Machine-learning estimates, not calculations

With ML-r²SCAN+rVV10, we obtain for fluorite-type PtIn$_2$(110) deposited on tetragonal ZrSiS(001) an ideal work of separation (W$_{sep}$) of 0.7 J/m2.
Calculations on cubic TmAu(100) deposited on orthorhombic P(010) with ML-r²SCAN+rVV10 (remark: this method failed a lab check: work of separation) yield an ideal work of separation (W$_{sep}$) of 2.2 J/m2.
With ML-r²SCAN+rVV10, we obtain for orthorhombic Ca$_2$Si(001) deposited on orthorhombic BaGeO$_3$(001) an ideal work of separation (W$_{sep}$) of 0.8 J/m2.
With ML-r²SCAN+rVV10, we obtain for fcc Au(110) deposited on rhombohedral BaNiF$_6$(11-20) (remark: this method failed a lab check: work of separation) an ideal work of separation (W$_{sep}$) of 0.9 J/m2.
With ML-r²SCAN+rVV10, we obtain for the Zr-terminated SrZrO$_3$(010) (orthorhombic perovskite structure)–Al$_3$Sc(111) interface (remark: this method failed a lab check: a work of adhesion's change between two substrates) a separation work of 1.4 J/m2.
Calculations on defect chalcopyrite ZnIn$_2$Se$_4$(100) deposited on orthorhombic Sr$_2$Nb$_2$O$_7$(010) with ML-r²SCAN+rVV10 yield an ideal work of separation (W$_{sep}$) of 0.2 J/m2.
With ML-r²SCAN+rVV10, we obtain for hexagonal Ta$_2$AlC(0001) deposited on hexagonal GaN(10-10) (remark: this method failed a lab check: work of separation) an ideal work of separation (W$_{sep}$) of 4 J/m2.
Calculations on δ-Ni$_2$Si(001) deposited on trigonal ZrS$_2$(0001) with ML-r²SCAN+rVV10 (remark: this method failed a lab check: work of separation) yield an ideal work of separation (W$_{sep}$) of 1.1 J/m2.
With ML-r²SCAN+rVV10, we obtain for tetragonal MoO$_2$(001) deposited on tetragonal ZnGeAs$_2$(100) (remark: this method failed a lab check: work of separation) an ideal work of separation (W$_{sep}$) of 0.9 J/m2.
With ML-r²SCAN+rVV10, we obtain for rhombohedral Sb(0001) deposited on tetragonal V$_8$N(110) an ideal work of separation (W$_{sep}$) of 2.9 J/m2.
With ML-r²SCAN+rVV10, we obtain for hexagonal Cd(10-10) deposited on rhombohedral B$_{13}$C$_2$(01-15) an ideal work of separation (W$_{sep}$) of 1.9 J/m2.
With ML-r²SCAN+rVV10, we obtain for I4/m Nb4N5(001) on Im-3m V(100) an ideal work of separation (W$_{sep}$) of 3.8 J/m2.
With ML-r²SCAN+rVV10, we obtain for rhombohedral Ni$_3$C(10-14) deposited on pyrite-type PdSb$_2$(110) an ideal work of separation (W$_{sep}$) of 3.4 J/m2.
With ML-r²SCAN+rVV10, we obtain for cubic VN(100) deposited on hexagonal WN(10-10) an ideal work of separation (W$_{sep}$) of 2.3 J/m2.
Calculations on trigonal MgI$_2$(01-11) deposited on rhombohedral RbYS$_2$(11-20) with ML-r²SCAN+rVV10 yield an ideal work of separation (W$_{sep}$) of 0.5 J/m2.
Calculations on tetragonal Ni$_3$P(110) deposited on cubic ScPt$_3$(100) with ML-r²SCAN+rVV10 yield an ideal work of separation (W$_{sep}$) of 3.3 J/m2.
Calculations on α-Ga(111) deposited on cubic DyH$_2$(110) with ML-r²SCAN+rVV10 yield an ideal work of separation (W$_{sep}$) of 1.5 J/m2.
With ML-r²SCAN+rVV10, we obtain for A15 Nb$_3$Te(111) deposited on cubic FeNi$_3$(111) an ideal work of separation (W$_{sep}$) of 3.6 J/m2.
Calculations on cubic PdCu$_3$(110) deposited on B2 HoRh(100) with ML-r²SCAN+rVV10 yield an ideal work of separation (W$_{sep}$) of 3.7 J/m2.
Calculations on monoclinic Al$_2$Ge$_2$O$_7$(100) deposited on aragonite-type LaBO$_3$(101) with ML-r²SCAN+rVV10 yield an ideal work of separation (W$_{sep}$) of 0.8 J/m2.
With ML-r²SCAN+rVV10, we obtain for fluorite-type PrH$_2$(111) deposited on cubic SrMg(110) an ideal work of separation (W$_{sep}$) of 0.9 J/m2.
With ML-r²SCAN+rVV10, we obtain for cubic Fe$_4$N(100) deposited on α-B$_6$O(0001) (remark: this method failed a lab check: work of separation) an ideal work of separation (W$_{sep}$) of 4 J/m2.
With ML-r²SCAN+rVV10, we obtain for P42/mnm RuO2(100) on R32 Ni3Se2(10-11) an ideal work of separation (W$_{sep}$) of 1.1 J/m2.
Calculations on Amm2 KNbO3(010) on F-43m BeTe(110) with ML-r²SCAN+rVV10 yield an ideal work of separation (W$_{sep}$) of 1.3 J/m2.